Estimates for ideal, clean interfaces

According to surrogate r2SCAN+rVV10, an YB6 (110) [Pm-3m]/HgCdO2 (11-1) [C2/m] junction (remark: this method failed a lab check: work of separation) has an interfacial work of separation of 2.16 J/m2.

According to surrogate r2SCAN+rVV10, a RhTe (10-10) [P63/mmc]/Os (0001) [P63/mmc] junction has an interfacial work of separation of 2.74 J/m2.

At the surrogate r2SCAN+rVV10 level, Rh(111) on TaN-ended Ta2N(−12−11) (ε-Fe2N structure) (remark: this method has passed no lab check, and failed one on pairs that react) shows an interfacial work of separation of 5.18 J/m2.

According to surrogate r2SCAN+rVV10, a MoSi2 (001) [I4/mmm]/ZnS (110) [F-43m] junction (remark: this method failed a lab check: work of separation) has an interfacial work of separation of 1.1 J/m2.

According to surrogate r2SCAN+rVV10, P63/mmc Hf2S(10-10) on Im-3m Cs(110) has an interfacial work of separation of 0.65 J/m2.

According to surrogate r2SCAN+rVV10, Pm-3n V3Ge(100) on P42/mnm CoF2(100) (remark: this method failed a lab check: work of separation) has an interfacial work of separation of 1.92 J/m2.

According to surrogate r2SCAN+rVV10, Pm-3m Sr3SnO(110) on Pnma Sr3GeO(010) (remark: this method failed a lab check: work of separation) has an interfacial work of separation of 1.05 J/m2.

At the surrogate r2SCAN+rVV10 level, a Ti2InN (0001) [P63/mmc]/InS (010) [Pnnm] junction (remark: this method failed a lab check: work of separation) shows an interfacial work of separation of 4.02 J/m2.

According to surrogate r2SCAN+rVV10, a ZrRh3 (111) [Pm-3m]/SrZnO2 (001) [Pnma] junction (remark: this method failed a lab check: work of separation) has an interfacial work of separation of 2.14 J/m2.

At the surrogate r2SCAN+rVV10 level, P63/mmc Pr(0001) on P63/mcm Ti5Si3(0001) shows an interfacial work of separation of 2.66 J/m2.

At the surrogate r2SCAN+rVV10 level, a Co2Si (101) [Pnma]/TaB (111) [Cmcm] junction shows an interfacial work of separation of 5.46 J/m2.

According to surrogate r2SCAN+rVV10, a Ni3C (10-14) [R-3c]/ZnS (110) [F-43m] junction (remark: this method failed a lab check: work of separation) has an interfacial work of separation of 2.02 J/m2.